Rough figures, taken from calculations and perturbed at random.

At the approximate r2SCAN level, the upper bound on the migration barrier (in all three dimensions) for the W–vacancy pair moving on the Ni sublattice in orthorhombic NiSi (Pnma) is 3.00 eV.
For the upper bound on the migration barrier (in all three dimensions) of Ge_i migration in zircon-type HfSiO4 (I41/amd, q = 0) (remark: The lowest form's or the saddle's largest moves, in the smaller cell and then in HSE06, add up to over 0.8 Å, so HSE06's value is less sure), approximate r2SCAN yields about 1.57 eV.
Approximate r2SCAN puts the upper bound on the migration barrier (within the (1 0 0) plane) for S migration by the vacancy mechanism in Si2N2O (Cmc21, orthorhombic, on N's site, paired with a vacancy of N, charge +2) (remark: At the highest saddle the closed shell isn't the lowest electronic state) at 4.64 eV.
Turning to the B–vacancy pair moving on the Si sublattice in C54 TiSi2 (Fddd), the approximate r2SCAN upper bound on the migration barrier (in all three dimensions) amounts to 0.9 eV.
Approximate r2SCAN puts the upper bound on the migration barrier (in all three dimensions) for Sn_i migration in β-Ga2O3 (C2/m, q = +2) at 2.43 eV.
Applied to the Nb–vacancy pair moving on the Zr sublattice in monoclinic ZrO2 (P21/c, q = -3), approximate r2SCAN gives the upper bound on the migration barrier (within the (1 0 0) plane) as 3.02 eV.
Approximate r2SCAN | Pt_i migration in wurtzite BeO (P63mc, q = 0) | upper bound on the migration barrier (in all three dimensions) | 1.18 eV
The short answer is that the approximate r2SCAN upper bound on the migration barrier (within the (0 0 1) plane) for Sb_i migration in ordered crystalline InGaZnO4 (P2/m, q = +5) (remark: In r2SCAN a form with the displaced host atom further from the guest, or the host further rearranged, lies up to 0.8 eV below the lowest compact form; The lowest form's or the saddle's largest moves, in the smaller cell and then in HSE06, add up to over 0.8 Å, so HSE06's value is less sure) is 2.55 eV.
Going by approximate r2SCAN, the upper bound on the migration barrier (in all three dimensions) for the C–vacancy pair moving on the O sublattice in rhombohedral LiTaO3 (R3c, q = 0) (remark: The lowest form's or the saddle's largest moves, in the smaller cell and then in HSE06, add up to over 0.8 Å, so HSE06's value is less sure) should be about 2.15 eV.
This section concerns Fe_i migration in α-quartz GeO2 (P3121, q = +3, unpaired electrons: 5), whose upper bound on the migration barrier (in all three dimensions) in approximate r2SCAN is about 1.15 eV.
The upper bound on the migration barrier (within the (1 0 0) plane) for Br_i migration in β-Ga2O3 (C2/m, q = -1) (remark: In r2SCAN a form with the displaced host atom further from the guest, or the host further rearranged, lies up to 0.2 eV below the lowest compact form), according to approximate r2SCAN, is 3.3 eV.
The upper bound on the migration barrier (within the (0 1 0) plane) obtained with approximate r2SCAN for Li_i migration in ordered ferroelectric HfZrO4 (Pc, q = +1) is 1.62 eV.
Checked the approximate r2SCAN upper bound on the migration barrier (in all three dimensions) for Ni_i migration in monoclinic HfO2 (P21/c, q = 0) and got about 2.6 eV.
We consider Ga_i migration in zircon-type HfSiO4 (I41/amd, q = +1), for which the approximate r2SCAN upper bound on the migration barrier (in all three dimensions) is about 2.18 eV.
The approximate r2SCAN prediction for the upper bound on the migration barrier (in all three dimensions) of Ar_i migration in orthorhombic YF3 (Pnma, q = 0) (remark: In r2SCAN another form that isn't compact lies up to 0.2 eV below the one that the barrier counts from) is about 1.48 eV.
The entry for H_i migration in β-Ga2O3 (C2/m, q = +1) records the approximate r2SCAN upper bound on the migration barrier (within the (0 0 1) plane) as about 0.90 eV.
